cubic In4SiS4 [No. 205] was studied in ML-HSE06, where its estimated band gap equals 2.35 eV.

W2Ta2SeS [P21/c] was studied in ML-GW (G₀W₀@r2SCAN), where its estimated band gap equals 0.12 eV.

Within ML-HSE06, tetragonal MoSnAlO6 [No. 102] is found to have an estimated band gap of 2.31 eV.

Within ML-HSE06, monoclinic Nb5ScO14 [No. 4] is found to have an estimated band gap of 4.06 eV.

Within ML-HSE06, orthorhombic FeCu3F7 [No. 65] is found to have an estimated band gap of 0.00 eV.

Na2SrCaSb2 [C2] was studied in ML-HSE06, where its estimated band gap equals 1.59 eV.

orthorhombic Al5Pd6V [No. 71] was studied in ML-HSE06, where its estimated band gap equals 0.00 eV.

AgGaSe2 [P3m1] was studied in ML-HSE06, where its estimated band gap equals 0.23 eV.

Within ML-HSE06, triclinic Sn3Na3N5 [No. 2] is found to have an estimated band gap of 1.59 eV.

hexagonal Mn6UGe6 [No. 191] was studied in ML-HSE06, where its estimated band gap equals 0.00 eV.

monoclinic NiCuCaSb2 [No. 3] was studied in ML-HSE06, where its estimated band gap equals 0.00 eV.

orthorhombic TiAg3F8 [No. 21] was studied in ML-HSE06, where its estimated band gap equals 0.00 eV.